Surrogate-model predictions for possibly hypothetical materials (not first-principles results)

1. Pa3PN4 (C2, No. 5): ML-DFT (r2SCAN) cohesion energy 6.99 eV atom⁻¹
2. CaPd3As (I4mm): ML-DFT (r2SCAN) Drude plasma energy (maximum over directions) 3.92 eV
3. SrAl4Te7 (Pmn2_1, No. 31): ML-r²SCAN+rVV10 shifted to the HSE06 gap direct absorption edge (α = 10 μm⁻¹) 3.25 eV
4. tetragonal Zr2Ni(101)/cubic ScF3(100) junction: ML-r²SCAN+rVV10 shortest distance across the interface 2.13 Å